# Values estimated by a neural network for real and hypothetical materials (not simulated directly)

We ran ML-r2SCAN on a film of Tc3Ti on a-Al2O3, with 2 O/nm² at the interface (remark: a learned potential made the glass; this method failed a lab check) and found that its EWF is 4.3 eV. We ran ML-r2SCAN on a film of crystalline HfNbN2 on a-Al2O3, with 2 O/nm² at the interface (remark: a learned potential made the glass; this method failed a lab check) and found that its EWF is 4.1 eV. When WRu3 on amorphous HfO2 is calculated with ML-r2SCAN (remark: a learned potential made the glass; this method failed a lab check), the EWF is 4.3 eV. We ran ML-r2SCAN on a film of ZnSi3 on a-HfO2 (remark: a learned potential made the glass; this method failed a lab check) and found that its EWF is 3.7 eV. When a film of crystalline NiW on a-Al2O3 is calculated with ML-r2SCAN (remark: a learned potential made the glass; this method failed a lab check), the EWF is 4.4 eV. When Zr3Ti on amorphous ZrO2 with 7 O/nm² between them is calculated with ML-r2SCAN (remark: a learned potential made the glass; this method failed a lab check), the EWF is 3.6 eV. When a film of PtPb on a-HfO2 is calculated with ML-r2SCAN (remark: a learned potential made the glass; this method failed a lab check), the EWF is 4.3 eV. We ran ML-r2SCAN on HfTi on amorphous Al2O3 with 7 O/nm² between them (remark: a learned potential made the glass; this method failed a lab check) and found that its EWF is 3.5 eV. We ran ML-r2SCAN on a film of crystalline Ti3ZrN4 on a-ZrO2, with 2 O/nm² at the interface (remark: a learned potential made the glass; this method failed a lab check) and found that its EWF is 3.9 eV. We ran ML-r2SCAN on crystalline Ni3W on amorphous Al2O3 (remark: a learned potential made the glass; this method failed a lab check) and found that its EWF is 4.5 eV. When a film of Co3Os on a-ZrO2, with 4.5 O/nm² at the interface is calculated with ML-r2SCAN (remark: a learned potential made the glass; this method failed a lab check), the EWF is 4.9 eV. We ran ML-r2SCAN on Re3La on amorphous ZrO2 (remark: a learned potential made the glass; this method failed a lab check) and found that its EWF is 3.6 eV.